Surrogate-model predictions

P63/mmc Ti(10-10) on Im-3m W(100); surrogate r2SCAN+rVV10; separation work: 6.05 J/m²
CdAs2 (100) on top of FeP2 (010); surrogate r2SCAN+rVV10; separation work: 1.03 J/m²
P42/mnm MoO2(100) on Pnma K2SO4(001); surrogate r2SCAN+rVV10 (remark: this method failed a lab check: work of separation); separation work: 0.3 J/m²
Sr (0001) on top of In (101); surrogate r2SCAN+rVV10; separation work: 1.41 J/m²
P63/mmc Mg(0001) on F-43m GaAs(110); surrogate r2SCAN+rVV10 (remark: this method failed a lab check: work of separation); separation work: 1.11 J/m²
tetragonal YSi2 (001) on top of Bi2TeO6 (110); surrogate r2SCAN+rVV10 (remark: this method failed a lab check: work of separation); separation work: 2.66 J/m²
Rh (100) on top of PrCd (111); surrogate r2SCAN+rVV10; separation work: 4.14 J/m²
I4/mmm TiAl3(101) on P4/nmm CuMnAs(100); surrogate r2SCAN+rVV10; separation work: 2.79 J/m²
Ta2N (0001) on top of Ti2AlC (0001); surrogate r2SCAN+rVV10; separation work: 6.37 J/m²
TmNiSb (100) on top of Cu2O (110); surrogate r2SCAN+rVV10; separation work: 2.36 J/m²
P41212 SiO2(101) on Fddd InOF(100); surrogate r2SCAN+rVV10; separation work: 2.49 J/m²
Pbam Ti9Se2(100) on Cmc21 Rb2Se3(110); surrogate r2SCAN+rVV10 (remark: this method failed a lab check: work of separation); separation work: 1.98 J/m²
rhombohedral BaTiO3 (11-20) on top of Ga2AsP (112) [zincblende (110)]; surrogate r2SCAN+rVV10; separation work: 1.23 J/m²
Im-3m Nb(110) on P4/mmm CoPt(100); surrogate r2SCAN+rVV10; separation work: 5.24 J/m²
rhombohedral InSe (0001) on top of SrZn2P2 (0001); surrogate r2SCAN+rVV10; separation work: 0.48 J/m²
CrO2 (110) on top of CaNb2O4 (100); surrogate r2SCAN+rVV10 (remark: this method failed a lab check: work of separation); separation work: 2.54 J/m²
P-6m2 MoP(10-11) on I4/mmm K2UO4(001); surrogate r2SCAN+rVV10 (remark: this method failed a lab check: work of separation); separation work: 0.98 J/m²
MgB2 (10-11) on top of LaCu2 (10-11); surrogate r2SCAN+rVV10; separation work: 2.27 J/m²
TiGe2 (111) on top of Ni2In3 (0001); surrogate r2SCAN+rVV10; separation work: 1.98 J/m²
Hf2Ge (112) on top of ScPd3 (100); surrogate r2SCAN+rVV10; separation work: 3.8 J/m²
V8N (100) on top of TiPtGe (110); surrogate r2SCAN+rVV10 (remark: this method failed a lab check: work of separation); separation work: 4.84 J/m²
CaZrO3 (100) on top of MnSe (100); surrogate r2SCAN+rVV10; separation work: 1.15 J/m²
K(110) on Li3PO4(010) (lithiophosphate structure); surrogate r2SCAN+rVV10 (remark: this method failed a lab check: a work of adhesion's change between two substrates); ideal work of separation (W_sep): 0.37 J/m²
Au (100) on top of SrBiO3 (010); surrogate r2SCAN+rVV10 (remark: this method failed a lab check: work of separation); separation work: 1.25 J/m²
Al (111) in contact with Ta-terminated TaB2 (0001) (aluminium diboride type); surrogate r2SCAN+rVV10 (remark: this method has passed no lab check, and failed one on pairs that react); ideal work of separation (W_sep): 4.1 J/m²
Pb(111) on Si2N2O(110) (sinoite structure); surrogate r2SCAN+rVV10 (remark: this method failed its lab check); ideal work of separation (W_sep): 0.86 J/m²
Pnma Ru2Si(001) on Pnma Sr2Sn(001); surrogate r2SCAN+rVV10 (remark: this method failed a lab check: work of separation); separation work: 1.97 J/m²
Fm-3m Au(110) on Im-3m Fe(100); surrogate r2SCAN+rVV10; separation work: 3.52 J/m²
Pm-3m SmRh(100) on I41/amd Mo2N(001); surrogate r2SCAN+rVV10; separation work: 3.85 J/m²
PtS (101) on top of Ag2BaSnS4 (001); surrogate r2SCAN+rVV10; separation work: 0.89 J/m²
Ce (111) in contact with VB (111) (CrB type); surrogate r2SCAN+rVV10 (remark: this method has passed no lab check, and failed one on pairs that react); ideal work of separation (W_sep): 3.33 J/m²
Fe (110) on top of SrMg2Sb2 (10-11); surrogate r2SCAN+rVV10 (remark: this method failed a lab check: work of separation); separation work: 1.53 J/m²